Surrogate-model predictions

At the ML-predicted r2SCAN+rVV10 level, the tetragonal titanium trialuminide (001)/hexagonal zinc oxide (10-10) interface (remark: this method failed a lab check: work of separation) shows a work of separation of 2.2 J/m².
According to ML-predicted r2SCAN+rVV10, Fm-3m CeO2(110) on F-43m GaSb(110) has a work of separation of 0.5 J/m².
According to ML-predicted r2SCAN+rVV10, the cubic MgAu(110)/NaCl-type neodymium monotelluride (100) interface has a work of separation of 1 J/m².
According to ML-predicted r2SCAN+rVV10, the rhombohedral nickel chloride (0001)/trigonal CaMg2Bi2(0001) interface has a work of separation of 0.3 J/m².
According to ML-predicted r2SCAN+rVV10, I4/mmm VNi3(101) on P42/nmc HgI2(001) (remark: this method failed a lab check: work of separation) has a work of separation of 2.2 J/m².
At the ML-predicted r2SCAN+rVV10 level, Pm-3m ZrRh3(110) on P213 RuSi(110) (remark: this method failed a lab check: work of separation) shows a work of separation of 4.7 J/m².
According to ML-predicted r2SCAN+rVV10, the cubic HfRu(100)/bcc potassium(100) interface has a work of separation of 1.3 J/m².
According to ML-predicted r2SCAN+rVV10, P21/m HfTe3(001) on I41/amd Mg2NF(001) (remark: this method failed a lab check: work of separation) has a work of separation of 0.5 J/m².
According to ML-predicted r2SCAN+rVV10, the cubic TiIr3(100)/cubic Laves phase HfMo2(111) interface has a work of separation of 6.3 J/m².
According to ML-predicted r2SCAN+rVV10, the 1T-PdTe2(0001)/pyrite-type palladium diarsenide (111) interface has a work of separation of 1.3 J/m².
At the ML-predicted r2SCAN+rVV10 level, aluminum(001) bonded to C40-type niobium disilicide (0001) (remark: this method has passed no lab check, and failed one on pairs that react) shows a work of separation of 2.8 J/m².
According to ML-predicted r2SCAN+rVV10, the orthorhombic palladium disulfide (001)/cubic zinc sulfide (110) interface has a work of separation of 0.3 J/m².
At the ML-predicted r2SCAN+rVV10 level, the tetragonal diiron boride (101)/hexagonal iron monostannide (20-21) interface shows a work of separation of 3 J/m².
According to ML-predicted r2SCAN+rVV10, the rhombohedral NaHoS2(10-14)/tetragonal BaHfN2(001) interface has a work of separation of 1.1 J/m².
According to ML-predicted r2SCAN+rVV10, P6/mmm NbAu2(10-10) on R-3c TeO3(01-12) (remark: this method failed a lab check: work of separation) has a work of separation of 7.1 J/m².
At the ML-predicted r2SCAN+rVV10 level, lead(111) bonded to TaN-terminated ε-Fe2N-type ditantalum nitride (11−21) (remark: this method has passed no lab check, and failed one on pairs that react) shows a work of separation of 2 J/m².
According to ML-predicted r2SCAN+rVV10, Pm-3m RuAl(100) on P4/mmm MnIr(110) has a work of separation of 5.4 J/m².
At the ML-predicted r2SCAN+rVV10 level, the hexagonal Pd2Ge(10-10)/hexagonal ruthenium(10-10) interface shows a work of separation of 3.9 J/m².
According to ML-predicted r2SCAN+rVV10, R-3c LaCuO3(11-20) on P63/mmc Ti(0001) has a work of separation of 7.5 J/m².
According to ML-predicted r2SCAN+rVV10, the orthorhombic Ag3Sn(100)/face-centered cubic silver(100) interface has a work of separation of 2 J/m².
According to ML-predicted r2SCAN+rVV10, the tetragonal MnGa(001)/cubic cobalt monosilicide (100) interface has a work of separation of 3.6 J/m².
According to ML-predicted r2SCAN+rVV10, the hexagonal tungsten carbide (10-10)/tetragonal lithium hydroxide (001) interface (remark: this method failed a lab check: work of separation) has a work of separation of 0.4 J/m².
According to ML-predicted r2SCAN+rVV10, the scheelite-type hafnium germanate (001)/orthorhombic Ba2ZnAs2(010) interface has a work of separation of 0.7 J/m².
At the ML-predicted r2SCAN+rVV10 level, P4/mbm V3B2(110) on I41/amd YSi2(001) shows a work of separation of 3.8 J/m².